Estimates, from a fitted model

Table. ML-estimated energy gap [eV].
P4/nmm Na3MoBrO4 = 4.5
Sr$_3$Si$_{0.9}$Ge$_{0.1}$O = 0.79
LiLaTe$_2$O$_6$ = 3.9
BaSmCuSe$_3$ = 1.9
SmHOS = 3.5
Ga$_{0.12}$In$_{1.88}$Se$_3$ = 1.8
TlF$_{0.04}$I$_{0.96}$ = 2.7
KNb$_{0.73}$Ta$_{0.27}$O$_3$ = 3.2
Rb$_2$Sr$_3$(P$_2$O$_7$)$_2$ = 6.8
ZnCd2S3 = 2.7
La$_5$P$_2$S$_9$Cl$_3$ = 3.1
C2/c Cs2Ge2O0.1S4.9 = 3.1
Cd$_{0.9}$Zn$_{0.1}$Se = 1.8
GaAs0.89P0.11 = 1.5
Ca$_{0.3}$Mg$_{0.7}$S = 4.7
AsCu3ISe4 = 1.1
Ca2FeSb4Se3O6 = 1.4
Lu0.1B0.9N = 4.9
EuZnGeSe4 = 2.2
Bi0.2Ce0.8SeI = 1.5
Li$_{0.4}$Na$_{0.1}$GePb$_{1.75}$S$_4$ = 2.1
CeCd3N3 = 1.1
P$\bar{1}$ Ho$_2$Zn(SeO$_4$)$_2$(GeO$_3$)$_2$ = 4.6
Cr$_{0.59}$Mn$_{0.41}$S = 1.4